Properties predicted by machine learning for known or invented materials (not first-principles results).

## LaB6/Si(111) Schottky junction, with Au segregation
ML-r2SCAN with HSE06 band edges results
remark: this method failed a lab check
n-type Schottky barrier height: 0.53 eV